These calculated values have been blurred a little, so none is exact.

The approximate r2SCAN+rVV10 number for the work of separation (WoS) of P63mc ZnS(10-10) [4H polytype] on I4/mcm SrS2(100) is about 0.8 J/m2.
The approximate r2SCAN+rVV10 number for the work of separation (WoS) of rhombohedral KLaO2(10-14) on a cubic SrS(100) substrate is 0.79 J/m2.
The entry for tetragonal Sr3SiO5(101) on a cubic SrSe(100) substrate records the approximate r2SCAN+rVV10 work of separation (WoS) as about 0.85 J/m2.
The entry for orthorhombic NiSi(111) on a β-Zr2N2S(0001) substrate (remark: this method failed a lab check: work of separation) records the approximate r2SCAN+rVV10 work of separation (WoS) as about 1.78 J/m2.
Checked the approximate r2SCAN+rVV10 work of separation (WoS) for Fddd TiSi2(001) on I41/amd BaCu2O2(001) (remark: this method failed a lab check: work of separation) and got 2.11 J/m2.
For a system consisting of tetragonal W5Si3(101) on a hexagonal Ti2AlC(0001) substrate, the approximate r2SCAN+rVV10 work of separation (WoS) is 4.95 J/m2.
For a system consisting of a Ru(0001)/TiO2(110) (brookite type) stack (remark: this method failed a lab check: a work of adhesion's change between two substrates), the approximate r2SCAN+rVV10 interfacial cleavage energy is 1.68 J/m2.
For reference, the approximate r2SCAN+rVV10 interfacial cleavage energy for a Zn(0001)/Mo-ended rhombohedral MoB2-structured MoB2(0001) stack is 3.67 J/m2.
Approximate r2SCAN+rVV10 | a Cr(110)/rutile-structured MgF2(101) stack (remark: this method failed a lab check: a work of adhesion's change between two substrates) | interfacial cleavage energy | about 0.9 J/m2
Within approximate r2SCAN+rVV10, the work of separation (WoS) for tetragonal SrNb4O6(001) on a cubic HfO2(111) substrate (remark: this method failed a lab check: work of separation) comes to about 0.8 J/m2.
